{"compound": "Ba(SH)Cl", "space_group": "C2/m", "method": "ML-r2SCAN+rVV10", "estimated least direct gap [eV]": 4.3}
{"compound": "Si₇H₅N₃O₆", "space_group": "P-1", "method": "ML-r2SCAN+rVV10 shifted to the HSE06 gap", "refractive index at 589 nm": 1.7}
{"compound": "CsAcPdO₃", "space_group": "C2/m", "method": "ML-r2SCAN shifted to the HSE06 gap", "birefringence at 589 nm": 0.4}
{"compound": "Cu₃GeIr₇Rh₂₁", "space_group": "I4/mmm", "method": "ML-DFT (r2SCAN)", "lead of parallel spins over the best other order [meV per magnetic atom]": 1}
{"compound": "CuPd₂O₃", "space_group": "P-3m1", "method": "ML-r2SCAN shifted to the HSE06 gap", "onset of direct absorption at 10 per μm [eV]": 2.3}
{"compound": "Pd6Ga2P", "space_group": "P-62m", "method": "ML-DFT (r2SCAN)", "mean interband ε2 from 800 to 2500 nm": 22}
{"compound": "Na(110) bonded to δ-MoN-structured MoN(0001)", "method": "ML-r2SCAN+rVV10", "remark": "this method failed a lab check", "work of adhesion (at most twice the metal's surface energy) [J/m²]": 0.5}
{"compound": "PdCl₅", "space_group": "C2/m", "method": "ML-DFT (r2SCAN)", "rms Fermi velocity [×10⁵ m/s]": 3.7}